Parameter used for CsAlCdTe3 — ML-estimated band gap: 1.3 electron volts

Parameter used for Ga1.9Cu0.31S2.69 — ML-estimated band gap: 2.5 electron volts

Parameter used for Li2AlGaTe4 — ML-estimated band gap: 2.4 electron volts

Parameter used for K1.001Sr0.998Sm0.001PO4 — ML-estimated band gap: 8.3 electron volts

Parameter used for SrGa2SiSb2Se9 — ML-estimated band gap: 1.7 electron volts

Parameter used for Ce0.01Lu0.99PO4 — ML-estimated band gap: 8.8 electron volts

Parameter used for Mn2As2H2PbO10 — ML-estimated band gap: 1.8 electron volts

Parameter used for Ba2Li0.98Na0.02O6Re — ML-estimated band gap: 2.0 electron volts

Parameter used for C5S3N5Cl0.8Br0.2 — ML-estimated band gap: 3.8 electron volts

Parameter used for Fe0.66B10.34H2NCl11 — ML-estimated band gap: 2.7 electron volts

Parameter used for Ta2Tl3CuS12 — ML-estimated band gap: 1.1 electron volts

Parameter used for NaB4.8La0.2O8 — ML-estimated band gap: 5.4 electron volts